Properties predicted by machine learning for known or invented materials.

With ML-DFT-r2SCAN, we obtain for In2NiO4 in Pnma, no. 62 an electronic part of the relative permittivity at the r²SCAN level of 4.87.
With ML-r2SCAN with HSE06 band edges, we obtain for a C atom occupying a P lattice site in manganese tetraphosphide in P-1, no. 2 (in the growth that favours it most) (remark: further charges may be stable) a formation energy ΔEf with the Fermi level at the center of the bandgap of 1.98 eV.
Calculations on Ba3Sr9Ag4N4 in P-42m, no. 111 with ML-r2SCAN+rVV10 yield a compression modulus of 31.5 GPa.
Calculations on Zn3V deposited on HfO2 with ML-DFT-r2SCAN (remark: a learned potential made the glass; this method failed a lab check) yield an effective work function (EWF) of 3.80 eV.
With ML-DFT-r2SCAN, we obtain for a (110)-oriented Ni5O4(SbO4)2 surface in C2/m, no. 12 a specific surface energy of 1.15 J m-2.
Calculations on platinum dibismuthide in Fm-3m, no. 225 with ML-DFT-r2SCAN yield a G-modulus of 22.4 GPa.
Calculations on the SrF2(110)/K2S(110) heterointerface with ML-r2SCAN+rVV10 with HSE06 band edges yield a valence band offset ΔEv (positive if lower in K2S) of -4.61 eV.
Calculations on amorphous (GeO2)0.92(TiO2)0.08 with ML-DFT-r2SCAN (remark: a learned potential made the glass) yield an estimated Eg including tail states of 3.79 eV.
With ML-r2SCAN+rVV10, we obtain for Si10H6Br4Cl2CoN2 in P-4b2, no. 117 a G-modulus of 11.6 GPa.
Calculations on BeGaAsTe in P2221, no. 17 with ML-DFT-HSE06 yield an ε∞ of 8.8.
With ML-DFT-r2SCAN, we obtain for a (111)-oriented Zr2CN surface in P4/mmm, no. 123 a specific surface energy of 1.83 J m-2.
Calculations on KRbZr4V6O24 in P-42m with ML-r2SCAN+U yield a G-modulus of 28.4 GPa.
Calculations on Ba4Se3S in P-43m, no. 215 with ML-DFT-r2SCAN yield an estimated electronic band gap of 2.65 eV.
With ML-DFT-HSE06, we obtain for a Mg atom occupying a Sc lattice site in yttrium scandate in P63cm, no. 185 (remark: further charges may be stable) a (-/0) defect level above the top of the valence band of 0.77 eV.
With ML-DFT-r2SCAN, we obtain for a neutral Li vacancy in Na2LiPaS4 in P2/m, no. 10 (Li-rich) a defect formation enthalpy ΔHf of 3.78 eV.
With ML-DFT-r2SCAN, we obtain for V18Cr2Mo3Ru in Pmmm, no. 47 a G-modulus of 50 GPa.